At the ML-r2SCAN+U level, Sn<sub>2</sub>Ni<sub>5</sub>Tc<sub>3</sub>K<sub>10</sub>O<sub>30</sub> (C2/c) shows an electron density-of-states effective mass of 9.4 mₑ.

According to ML-r²SCAN, MgCr3Se3O12F5 (Cmm2) has an electron density-of-states effective mass of 2.9 mₑ.

At the ML-r²SCAN level, KAu(N3)4 (C2/c) shows an electron density-of-states effective mass of 6.6 mₑ.

According to ML-r2SCAN+rVV10, Cl₅FFr₂Ru (I4mm, no. 107) has an electron density-of-states effective mass of 19.4 mₑ.

According to ML-r²SCAN, LuBO3 (R-3c) has an electron density-of-states effective mass of 0.55 mₑ.

At the ML-r²SCAN level, Cs9Th3SnF23 (Cm) shows an electron density-of-states effective mass of 5.4 mₑ.

According to ML-r²SCAN, GdSO<sub>3</sub>F (P2<sub>1</sub>/m) has an electron density-of-states effective mass of 22.5 mₑ.

According to ML-r2SCAN+rVV10, AmNaCs<sub>2</sub>Br<sub>6</sub> (Fm-3m) has an electron density-of-states effective mass of 4.4 mₑ.